Estimated by a model fitted to DFT

rutile SnO2, lanthanum replacing a tin atom next to substitutional sodium on the tin sublattice
functional: estimated HSE06
charge-neutral pair binding energy: 1.86 eV

cubic AlAs, In on Al's site next to Si on As's site
functional: surrogate HSE06
pair binding energy at total charge -1: 0.04 eV

ZB GaAs, substitutional Cu on the Ga sublattice paired with substitutional Hf on the Ga sublattice
functional: ML-estimated HSE06
association energy for Cu_Ga(-1) + Hf_Ga(+1) → Cu_Ga–Hf_Ga(0): 0.38 eV

bulk 2H-MoS2, Ge_Mo substitutional defect and C occupying one S site side by side
functional: ML-estimated HSE06
complex binding energy for total charge -2: 0.33 eV